Q: What is the ML-estimated Debye characteristic temperature of GdSiPt?
A: 275 kelvins.

EuGeN has an ML-estimated θ_D of 313 K at room temperature.

For PdInTe, the room-temperature ML-estimated θ_D is 212 K.

Co1.2Ru0.8B has an ML-estimated Debye temperature θ_D of 550 kelvins at room temperature.

Thanks — so Zr2Pt0.86Au0.14 has an ML-estimated Debye temperature of 204 kelvin, right?

Datasheet — Pt15Ir2O15
ML-estimated Debye temperature ........ 330 K

Take the ML-estimated Debye temperature Θ_D of HfZn1.7Cd0.3 to be 314 K.

The ML-estimated Debye temperature associated with W3Pd is 287 K.

MoAsRh displays an ML-estimated Debye θ of 300 K.

The room-temperature ML-estimated Debye characteristic temperature of V2NiS2 is 490 kelvins.